Estimated by a model fitted to DFT

Within surrogate r2SCAN+rVV10, I-42d CaGeN2(001) on Amm2 KNbO3(100) is found to have a work per unit area to separate the interface into two free surfaces of 1.09 J m-2.
Within surrogate r2SCAN+rVV10, hexagonal PtSn (10-10) deposited on monoclinic Bi2In4S9 (100) (remark: this method failed a lab check: work of separation) is found to have a work per unit area to separate the interface into two free surfaces of 0.47 J m-2.
orthorhombic TiSi (210) deposited on face-centered cubic Rh (100) was studied in surrogate r2SCAN+rVV10, where its work per unit area to separate the interface into two free surfaces equals 4.83 J m-2.
hexagonal LaGa2 (0001) deposited on CrSi2-type TaGe2 (0001) was studied in surrogate r2SCAN+rVV10, where its work per unit area to separate the interface into two free surfaces equals 2.64 J m-2.